Neural-network predictions for possibly hypothetical materials (not calculations)

Q: What does ML-r2SCAN+rVV10 give for Ga5P3Se3 (space group P21)?
A: The Poisson's ratio σ is 0.23.

Task: estimate the ML-r2SCAN+SOC result for rhombohedral Li6Si2Se5O18 (space group R-3, no. 148).
Answer: CB spin-splitting coefficient α 0.000 eV Å

Q: What does ML-r2SCAN give for orthorhombic HfZr3GeO10 (space group Cmmm, no. 65) (absolute temperature 300 K)?
A: The 90% quantile of the κ_L-weighted phonon frequency distribution is 250 1/cm.

Q: What does ML-r2SCAN+SOC give for triclinic Se24H20N2O10 (space group P1, no. 1)?
A: The conduction band spin-splitting energy is 5 meV.

Q: What does ML-r2SCAN+rVV10 give for tetragonal BeSn2HgBi4O12 (space group P4/mmm, no. 123)?
A: The total magnetic moment per atom is 0.00 μB per atom.

Task: estimate the ML-r2SCAN result for triclinic Mg4Al3Ag11Pd4 (space group P1, no. 1).
Answer: predicted band gap in the presence of spin-orbit coupling 0.0 eV

Task: estimate the ML-r2SCAN+rVV10 with HSE06 band edges result for N vacancy in N2TeSe2 (space group R3m) (in the growth that favours it most) (remark: further charges may be stable).
Answer: formation energy at the VBM for charge state 0 1.6 eV

Task: estimate the ML-r2SCAN+rVV10 shifted to the HSE06 gap result for Y3NTe3 (space group P21/c).
Answer: threshold energy for direct absorption of 1 per micrometer 2.0 eV

Task: estimate the ML-r2SCAN shifted to the HSE06 gap result for Pr2WO6 (space group I41/acd) (remark: 4f levels left out).
Answer: predicted energy difference ΔE (absorption onset minus band gap) 0.25 eV

Q: What does ML-r2SCAN give for YGdCu2O2Se2 (space group P4mm)?
A: The universal anisotropic index is 1.2.

Q: What does ML-r2SCAN give for tetragonal Ba4MnSb4 (space group P42/nmc, no. 137)?
A: The total magnetic moment per atom is 0.44 μB per atom.

Q: What does ML-r2SCAN+U+rVV10 give for a tetragonal Cs3CoBr5(110) slab (space group I4/mcm, no. 140)?
A: The average surface stress (f_xx + f_yy)/2 (positive in tension) is 0.0 N/m.

Q: What does ML-r2SCAN give for rhombohedral BaMg2Cu9 (space group R-3m, no. 166)?
A: The imaginary part of the interband dielectric function at 2 eV is 11.

Task: estimate the ML-r2SCAN result for cubic Ga3NbN (space group Pm-3m, no. 221).
Answer: imaginary part of the interband dielectric function at 3 eV 16

Q: What does ML-r2SCAN give for trigonal Hf2RhAl3 (space group P3m1, no. 156)?
A: The λ at the reflectance dip is 465 nm.

Q: What does ML-HSE06 give for triclinic Ga2Ag2W9Se3S17 (space group P-1, no. 2)?
A: The optical birefringence is 0.62.